Surrogate-model predictions

compound  functional  remark  work of separation W_sep [J/m²]
CdZnTe₂(100) [zincblende (110)] on YF₃(010)  surrogate r2SCAN+rVV10  -  0.3
Fm-3m Ag(110) on I41/amd ThCl4(100)  surrogate r2SCAN+rVV10  this method failed a lab check: work of separation  0.27
FeAl₃Si₂(100) on DyCl₃(001)  surrogate r2SCAN+rVV10  this method failed a lab check: work of separation  0.42
β-MoTe₂(001) on Ge₂As₂Te₅(0001)  surrogate r2SCAN+rVV10  this method failed a lab check: work of separation  0.3
Fm-3m HfB12(100) on Pca21 HfO2(100)  surrogate r2SCAN+rVV10  this method failed a lab check: work of separation  2.63
HfMo₂(100) on ScB₂(112̄0)  surrogate r2SCAN+rVV10  -  5.1
P4/mmm TaRu(110) on I4/mmm VNi3(112)  surrogate r2SCAN+rVV10  -  5.27
Ba₂PCl(101̄4) on RbLaSe₂(101̄4)  surrogate r2SCAN+rVV10  -  0.99
AuSn(101̄1) on TiB₂(101̄2)  surrogate r2SCAN+rVV10  -  2.72
CuAlS₂(110) on Sc₄C₃(110)  surrogate r2SCAN+rVV10  -  2.44
V(110) coating on TiAl-terminated Ti₃AlC(001)  surrogate r2SCAN+rVV10  this method has passed no lab check, and failed one on pairs that react  3.87
MoSe₂(0001) on LiF(100)  surrogate r2SCAN+rVV10  -  0.3